triclinic Si11H12ClF3N2O2RuS in P-1 by ML-r2SCAN+rVV10 shifted to the HSE06 gap -> ideal PCE at 0.5 μm absorber thickness (direct transitions only) 0.6 %
monoclinic LiCa2SbCl8 in P2/m by ML-r2SCAN+rVV10 shifted to the HSE06 gap -> ideal PCE at 0.5 μm absorber thickness (direct transitions only) 0.1 %
rhombohedral sodium stannite in R3m by ML-r2SCAN shifted to the HSE06 gap -> ideal PCE at 0.5 μm absorber thickness (direct transitions only) 3.3 %
triclinic Zn6Ni3Ag10Rh4Pb3F48 in P-1 by ML-r2SCAN shifted to the HSE06 gap + SOC -> ideal PCE at 0.5 μm absorber thickness (direct transitions only) 12.0 %
triclinic AuTa2F12 in P-1 by ML-r2SCAN+rVV10 shifted to the HSE06 gap -> ideal PCE at 0.5 μm absorber thickness (direct transitions only) 0.5 %
monoclinic C11H18F3NO3 in P21/m by ML-r2SCAN+rVV10 shifted to the HSE06 gap -> ideal PCE at 0.5 μm absorber thickness (direct transitions only) 0.0 %
rhombohedral Cu2TcCl6 in R-3 by ML-r2SCAN+rVV10 shifted to the HSE06 gap -> ideal PCE at 0.5 μm absorber thickness (direct transitions only) 24.2 %
hexagonal Ba3ScRu2O9 in P63/mmc by ML-r2SCAN shifted to the HSE06 gap -> ideal PCE at 0.5 μm absorber thickness (direct transitions only) 25.3 %
monoclinic N9F6CrO3 in P21/m by ML-r2SCAN+rVV10 shifted to the HSE06 gap -> ideal PCE at 0.5 μm absorber thickness (direct transitions only) 0.4 %
rhombohedral SrNi3Sn4O10 in R32 by ML-r2SCAN shifted to the HSE06 gap -> ideal PCE at 0.5 μm absorber thickness (direct transitions only) 14.0 %
tetragonal Ba8AgBi5 in I-4 by ML-r2SCAN+rVV10 shifted to the HSE06 gap -> ideal PCE at 0.5 μm absorber thickness (direct transitions only) 27.8 %
orthorhombic Ba2ZnBiSb in Cmc21 by ML-r2SCAN+rVV10 shifted to the HSE06 gap -> ideal PCE at 0.5 μm absorber thickness (direct transitions only) 16.5 %
triclinic CoSb2O3I2 in P-1 by ML-r2SCAN+U+rVV10 shifted to the HSE06 gap -> ideal PCE at 0.5 μm absorber thickness (direct transitions only) 5.4 %
monoclinic CdAg(SeO3)2 in C2/c by ML-r2SCAN shifted to the HSE06 gap -> ideal PCE at 0.5 μm absorber thickness (direct transitions only) 20.8 %
Rb3AgRu2O8 in P-3m1 by ML-r2SCAN shifted to the HSE06 gap -> ideal PCE at 0.5 μm absorber thickness (direct transitions only) 7.7 %
C2H3KN8S2 in P-1 by ML-r2SCAN+rVV10 shifted to the HSE06 gap -> ideal PCE at 0.5 μm absorber thickness (direct transitions only) 0.1 %
monoclinic Sr2ReVO6 in C2/c by ML-r2SCAN+U shifted to the HSE06 gap -> ideal PCE at 0.5 μm absorber thickness (direct transitions only) 25.6 %
Zn2VS(PS4)2 in I4cm by ML-r2SCAN+U shifted to the HSE06 gap -> ideal PCE at 0.5 μm absorber thickness (direct transitions only) 4.5 %
orthorhombic ordered Sn0.75Ge0.25Te0.5Se1.5 in Pbcn by ML-r2SCAN+rVV10 shifted to the HSE06 gap -> ideal PCE at 0.5 μm absorber thickness (direct transitions only) 22.6 %
monoclinic Bi6ZnO8(SeO4)2 in C2 by ML-r2SCAN shifted to the HSE06 gap + SOC -> ideal PCE at 0.5 μm absorber thickness (direct transitions only) 0.3 %
Ca8ZrTi7Fe16O48 in R3 by ML-r2SCAN+U shifted to the HSE06 gap -> ideal PCE at 0.5 μm absorber thickness (direct transitions only) 0.7 %
monoclinic LuTa3O9 in P21/m by ML-r2SCAN shifted to the HSE06 gap -> ideal PCE at 0.5 μm absorber thickness (direct transitions only) 0.0 %
orthorhombic Lu2PoS2 in Immm by ML-r2SCAN+rVV10 shifted to the HSE06 gap -> ideal PCE at 0.5 μm absorber thickness (direct transitions only) 7.9 %
rhombohedral potassium hexafluorophosphate in R-3 by ML-r2SCAN shifted to the HSE06 gap -> ideal PCE at 0.5 μm absorber thickness (direct transitions only) 0.0 %